Machine-learning estimates for materials that may not exist (not first-principles results):

## cubic AlIn$_3$O$_6$ (space group Ia$\bar{3}$), neutral V$_\text{O}$, O-rich conditions
ML-r2SCAN results
formation energy E$_f$: 4.2 eV

## hexagonal Bi$_2$Ca$_6$Pt (space group P$\bar{6}$2m), neutral V$_\text{Pt}$, Pt-rich conditions
ML-r2SCAN results
formation energy E$_f$: 2.7 eV

## orthorhombic CaO$_3$Y (space group Pbcm), neutral V$_\text{Y}$, Y-rich conditions
ML-r2SCAN results
formation energy E$_f$: 13.4 eV

## Ge5P2Te8 (space group P-3m1), neutral Ge vacancy, Ge-rich
ML-r²SCAN+rVV10 results
formation energy E$_f$: -0.3 eV

## monoclinic S$_2$SeSi$_3$Y$_6$ (space group C2/m), neutral V$_\text{S}$, S-rich conditions
ML-r2SCAN results
formation energy E$_f$: 5.1 eV

## tetragonal C$_2$La$_3$N$_3$Ni$_2$ (space group I4/mmm), neutral V$_\text{N}$, N-rich conditions
ML-r2SCAN results
formation energy E$_f$: 1.9 eV

## trigonal LiNaNb$_2$O$_4$ (space group P$\bar{3}$m1), neutral V$_\text{Na}$, Na-rich conditions
ML-r2SCAN results
formation energy E$_f$: 1.5 eV

## tetragonal CaO$_4$Te (space group I4$_1$/a), neutral V$_\text{O}$, O-rich conditions
ML-r2SCAN results
formation energy E$_f$: 1.5 eV

## CuScS2 (space group Cm), neutral S vacancy, S-rich
ML-r2SCAN results
formation energy E$_f$: 3.4 eV

## triclinic NaO$_6$Rb$_7$Zn$_2$ (space group P$\bar{1}$), neutral V$_\text{Zn}$, Zn-rich conditions
ML-r2SCAN results
formation energy E$_f$: 3.8 eV

## Cu2SnTe3 (space group Imm2), neutral Te vacancy, Te-rich
ML-r²SCAN+rVV10 results
formation energy E$_f$: 1.6 eV

## monoclinic LaLu$_{15}$O$_{56}$Zr$_{16}$ (space group C2), neutral V$_\text{La}$, La-rich conditions
ML-r2SCAN results
formation energy E$_f$: 13.5 eV